Estimates, from a fitted model

For each compound: ML-estimated average volume per atom [Å³]; ML-estimated total thermal conductivity [W/(m K)]; ML-estimated bulk modulus K [GPa]; ML-estimated Debye temperature [K]; ML-estimated highest phonon frequency [cm⁻¹]
Ag4BaSb2: 24.3 4.7 49.3 165 150
AlKTe2: 32.5 1.2 20.0 172 330
Ce2SiTeS0.6O3.4: 17.96 2.0 93 321 800
MoH5Ag6S3F3 (space group C2/c, #15): 14.35 0.59 42.3 190 1600
Ag2Si4O9: 12.67 2.6 80 415 1100
CaH5P3Se2O: 16.76 1.4 16.2 235 2600
AgHoC2: 14.81 16 111 331 1400
Ba3Al2V6H6O18: 11.40 2.4 88 428 1700
Ca3Be1.88Zn0.12Si3H2O12: 10.44 2.3 102 625 1800
Li2Ge2S5: 21.3 2.6 28.7 295 490
Cd3CSeBr2O8: 16.17 1.1 46.7 232 1300
cesium magnesium bromide (CsMgBr3): 33.1 0.57 14.7 137 290
KTa0.1Nb0.9F6: 16.40 1.3 14.7 200 700
MnPSe2Br (space group C2/m, #12): 24.8 3.0 27.6 181 460
Ce3Cd2AuSi3: 23.0 1.5 76 247 310
MgAs2H6O9: 10.29 2.1 39.7 414 2700
CuClYTa2O7: 13.54 2.6 100 356 900
strontium fluoroberyllate (SrBeF4): 12.63 2.9 59 384 780
KNb2PO8: 14.38 2.3 67 421 1200
CuH4Tl5N3O (space group Pnma, #62): 17.07 1.4 23.9 154 1800
Be2Cl7H4K2N: 19.49 0.9 14.6 236 1900
Ag0.12Na1.88Cu2Zr4H4S13: 18.91 1.1 45.2 279 1300
CuH8Se5N5: 13.60 1.8 15.0 215 2800
TeGa0.85Ir0.15: 27.5 1.6 44.8 205 250